{"formula": "hexagonal Ti5P3", "sg": "P6_3/mcm", "case": "(10-12) slab", "xc": "ML-r²SCAN", "work function [eV]": 3.91}
{"formula": "CaAg9Al2", "sg": "I41/amd", "case": "(110) surface", "xc": "ML-r²SCAN", "work function [eV]": 3.93}
{"formula": "ScZr7C8", "sg": "Fm-3m", "case": "(110) surface", "xc": "ML-r²SCAN", "work function [eV]": 3.79}
{"formula": "Ga7B3", "sg": "Fm-3", "case": "(100) surface", "xc": "ML-r²SCAN", "work function [eV]": 4.37}
{"formula": "orthorhombic Ca2Pd5Au5", "sg": "Pmmm", "case": "(101) slab", "xc": "ML-r²SCAN", "work function [eV]": 4.41}
{"formula": "triclinic CuGa2Se3S", "sg": "P1", "case": "(011) slab", "xc": "ML-r²SCAN", "work function [eV]": 5.80}
{"formula": "hexagonal GaCo3", "sg": "P6_3/mmc", "case": "(20-21) slab", "xc": "ML-r²SCAN", "work function [eV]": 4.64}
{"formula": "La2PdPt2", "sg": "Immm", "case": "(001) surface", "xc": "ML-r²SCAN", "work function [eV]": 2.23}